Estimates for ideal, clean interfaces

When Mo<sub>2</sub>C(101) deposited on Ge(111) is calculated with surrogate r2SCAN+rVV10 (remark: this method failed a lab check: work of separation), the work of separation is 2.97 J m-2.
When Rb<sub>2</sub>Se(111) deposited on Ba<sub>3</sub>As<sub>2</sub>O<sub>8</sub>(0001) is calculated with surrogate r2SCAN+rVV10, the work of separation is 0.79 J m-2.
We ran surrogate r2SCAN+rVV10 on Sr<sub>3</sub>SnO(110) deposited on Ba<sub>2</sub>HfS<sub>4</sub>(110) (remark: this method failed a lab check: work of separation) and found that its work of separation is 0.86 J m-2.
When P63/mmc Mg(0001) on Fm-3m Ag(100) is calculated with surrogate r2SCAN+rVV10, the work of separation is 1.94 J m-2.
We ran surrogate r2SCAN+rVV10 on YGe<sub>3</sub>(001) deposited on CoAl(111) and found that its work of separation is 3.95 J m-2.
We ran surrogate r2SCAN+rVV10 on CaO(100) deposited on Ag<sub>2</sub>ZnSnS<sub>4</sub>(001) and found that its work of separation is 0.72 J m-2.
We ran surrogate r2SCAN+rVV10 on TiSe(10-10) deposited on TiSi(210) and found that its work of separation is 1.47 J m-2.
When ScAl<sub>3</sub>(110) deposited on NaCl(100) is calculated with surrogate r2SCAN+rVV10 (remark: this method failed a lab check: work of separation), the work of separation is 0.46 J m-2.
When Pm-3m PrCd(110) on Fd-3m LaRu2(110) is calculated with surrogate r2SCAN+rVV10, the work of separation is 3.23 J m-2.
We ran surrogate r2SCAN+rVV10 on tetragonal MoO<sub>2</sub>(100) deposited on CdZnTe<sub>2</sub>(100) [zincblende (110)] (remark: this method failed a lab check: work of separation) and found that its work of separation is 0.27 J m-2.
We ran surrogate r2SCAN+rVV10 on SrNb<sub>4</sub>O<sub>6</sub>(001) deposited on MoN(10-10) and found that its work of separation is 1.92 J m-2.
When Fm-3m Th(111) on P42/mnm IrO2(100) is calculated with surrogate r2SCAN+rVV10, the work of separation is 5.59 J m-2.
We ran surrogate r2SCAN+rVV10 on P212121 ZnO2H2(001) on P21 Te2O5(100) and found that its work of separation is 1.29 J m-2.
When CdSnP<sub>2</sub>(101) deposited on Te(10-10) is calculated with surrogate r2SCAN+rVV10, the work of separation is 0.57 J m-2.
We ran surrogate r2SCAN+rVV10 on Ti<sub>3</sub>InN(100) deposited on TiRu(110) and found that its work of separation is 4.03 J m-2.
When Ibam V6Si5(011) on P63/mmc Co(10-10) is calculated with surrogate r2SCAN+rVV10, the work of separation is 4.19 J m-2.